# Values estimated by a neural network for known or invented materials

crystal; symmetry; system; functional; result
SnCr₂O₇; Pa3̄, No. 205; -; ML-DFT (r2SCAN); frequency of the strongest IR mode 832 cm^-1
Sc₁₈Co₈In₄GeSi; P4/mmm, No. 123; neutral missing Sc atom; ML-DFT (r2SCAN); change in total supercell magnetisation on introducing a vacancy 0.12 μ_B